Estimates for ideal, clean interfaces

NiAl(110)/NiSi(011) stack
functional: ML-r2SCAN+rVV10
remark: this method has passed no lab check, and failed one on pairs that react
W_sep: 3 J m⁻²

MAX-phase Zr₂InN(0001) on a hexagonal Pt₂Ge(112̄1) substrate
functional: ML-r2SCAN+rVV10
W_sep: 4.7 J m⁻²

tetragonal Ir₃Si(001) on a tetragonal CaMoO₄(001) substrate
functional: ML-r2SCAN+rVV10
remark: this method failed a lab check: work of separation
W_sep: 1.2 J m⁻²

Fd-3m MgCu2(111) on P-62m Pd2Si(0001)
functional: ML-r2SCAN+rVV10
W_sep: 2.9 J m⁻²

tetragonal Nb₅Si₃(110) on a tetragonal Hf₃Ge₂(110) substrate
functional: ML-r2SCAN+rVV10
W_sep: 3.9 J m⁻²

MAX-phase Ti₂AlN(0001) on a hexagonal Mg(101̄1) substrate
functional: ML-r2SCAN+rVV10
W_sep: 2.8 J m⁻²

Im-3m Ir3Ge7(100) on P42/mnm CrO2(100)
functional: ML-r2SCAN+rVV10
W_sep: 1.5 J m⁻²

orthorhombic FeB(110) on a cubic MnO(100) substrate
functional: ML-r2SCAN+rVV10
remark: this method failed a lab check: work of separation
W_sep: 1.6 J m⁻²

hexagonal Hf(101̄0) on a cubic PbTe(100) substrate
functional: ML-r2SCAN+rVV10
remark: this method failed a lab check: work of separation
W_sep: 2.2 J m⁻²

cubic YB₁₂(111) on a hexagonal WB₂(0001) substrate
functional: ML-r2SCAN+rVV10
W_sep: 8.6 J m⁻²

CsCl-type TbZn(110) on a cubic ZnSe(110) substrate
functional: ML-r2SCAN+rVV10
remark: this method failed a lab check: work of separation
W_sep: 1.6 J m⁻²

hexagonal CuS(0001) on a cubic LaSb(100) substrate
functional: ML-r2SCAN+rVV10
W_sep: 1.3 J m⁻²

cubic ScAl₃(100) on a tetragonal V₅Si₃(100) substrate
functional: ML-r2SCAN+rVV10
W_sep: 3.6 J m⁻²

hexagonal Zn(0001) on a rhombohedral Pt₃Te₄(0001) substrate
functional: ML-r2SCAN+rVV10
W_sep: 0.7 J m⁻²

orthorhombic NiSi(001) on a cubic YSb(100) substrate
functional: ML-r2SCAN+rVV10
W_sep: 1.6 J m⁻²

Fm-3m Na2S(111) on Pnnm InS(101)
functional: ML-r2SCAN+rVV10
W_sep: 0.5 J m⁻²